Machine-learning estimates, not calculations

| Crystal | Method | Remark | W_sep [J/m²] |
|---|---|---|---|
| VB(010) [Cmcm] on top of BaTiO3(11-20) [R3m] | surrogate r2SCAN+rVV10 | this method failed a lab check: work of separation | 1.83 |
| CaGeN2(110) [I-42d] on top of KAgO(110) [I4/mmm] | surrogate r2SCAN+rVV10 | - | 0.71 |
| Ni3Ge(110) [Pm-3m] on top of BaZnF4(010) [Cmc2_1] | surrogate r2SCAN+rVV10 | this method failed a lab check: work of separation | 0.71 |
| LaSb(100) [Fm-3m] on top of LaSn3(110) [Pm-3m] | surrogate r2SCAN+rVV10 | - | 0.99 |
| Ni3Se2(10-11) [R32] on top of Sb(01-15) [R-3m] | surrogate r2SCAN+rVV10 | - | 0.69 |
| Nb3Au(110) [Pm-3n] on top of SrAl4O7(001) [C2/c] | surrogate r2SCAN+rVV10 | this method failed a lab check: work of separation | 2.34 |
| Pt(111) on top of Mo2C(111) | surrogate r2SCAN+rVV10 | this method has passed no lab check, and failed one on pairs that react | 4.02 |
| Cmcm TiSi2(001) on Pm-3n V3Sb(100) | surrogate r2SCAN+rVV10 | - | 3.18 |
| Hf2S(0001) [P6_3/mmc] on top of RbErS2(0001) [R-3m] | surrogate r2SCAN+rVV10 | this method failed a lab check: work of separation | 0.42 |
| HfZrO4(001) [P-1] [baddeleyite (001)] on top of MgTiO3(01-12) [R-3] | surrogate r2SCAN+rVV10 | - | 2.75 |
| LaCuO3(01-12) [R-3c] on top of Ni(100) [Fm-3m] | surrogate r2SCAN+rVV10 | - | 3.76 |
| Pd(001) on top of TiSi(110) | surrogate r2SCAN+rVV10 | this method has passed no lab check, and failed one on pairs that react | 4.12 |